Mn5Pt6Cu in Immm by ML-r²SCAN -> Im ε_inter at ħω = 0.5 eV 24.4
V₃Rh₂Pd₃ in Immm, No. 71 by ML-r²SCAN -> Im ε_inter at ħω = 0.5 eV 93
Mg₃Zr₃TaCu₄Rh in P3m1, No. 156 by ML-r²SCAN -> Im ε_inter at ħω = 0.5 eV 74
Ta₃Mn₂V₃B₆ in Cmcm, No. 63 by ML-r²SCAN -> Im ε_inter at ħω = 0.5 eV 75
Ca₂BiPdO₆ in P2₁/c, No. 14 by ML-r²SCAN -> Im ε_inter at ħω = 0.5 eV 2.58
Sr2AlGa3Sn4 in P-4m2 by ML-r²SCAN -> Im ε_inter at ħω = 0.5 eV 32.8
Fe₁₂GaAs₃ in Pmmm, No. 47 by ML-r²SCAN -> Im ε_inter at ħω = 0.5 eV 61
CaPd₂Al in Pnma, No. 62 by ML-r²SCAN -> Im ε_inter at ħω = 0.5 eV 66
ScIn₂Ga₇Ge₂ in I4̄m2, No. 119 by ML-r²SCAN -> Im ε_inter at ħω = 0.5 eV 146
RuAgSn in F4̄3m, No. 216 by ML-r²SCAN -> Im ε_inter at ħω = 0.5 eV 33.9
CaCo₂SiSn in Cmcm, No. 63 by ML-r²SCAN -> Im ε_inter at ħω = 0.5 eV 43.9
Ho₂Mg₃Ge₄ in Cmce, No. 64 by ML-r²SCAN -> Im ε_inter at ħω = 0.5 eV 49
LaTiRhP2 in I-4m2 by ML-r²SCAN -> Im ε_inter at ħω = 0.5 eV 32.1
Ir₂Ag₅ in Pmma, No. 51 by ML-r²SCAN -> Im ε_inter at ħω = 0.5 eV 87
GaZr₄C₃ in P6₃/mmc, No. 194 by ML-r²SCAN -> Im ε_inter at ħω = 0.5 eV 29.8
AcPtSi in Pnma, No. 62 by ML-r²SCAN -> Im ε_inter at ħω = 0.5 eV 46
CuSc2Se4 in C2/m by ML-r²SCAN -> Im ε_inter at ħω = 0.5 eV 13.2
Ca₂Ga₅Ge in Cmcm, No. 63 by ML-r²SCAN -> Im ε_inter at ħω = 0.5 eV 46
IrLaAg₄ in Immm, No. 71 by ML-r²SCAN -> Im ε_inter at ħω = 0.5 eV 54
TiRhIn in P6̄2m, No. 189 by ML-r²SCAN -> Im ε_inter at ħω = 0.5 eV 34.1
NaNbGa₅Rh₅ in P4̄2₁m, No. 113 by ML-r²SCAN -> Im ε_inter at ħω = 0.5 eV 44.4
Ta₄V₃Mn in P4/mmm, No. 123 by ML-r²SCAN -> Im ε_inter at ħω = 0.5 eV 75
Fe₂N₃ in R3̄c, No. 167 by ML-r²SCAN -> Im ε_inter at ħω = 0.5 eV 45.5
Rh₂NiAu₄ in Immm, No. 71 by ML-r²SCAN -> Im ε_inter at ħω = 0.5 eV 111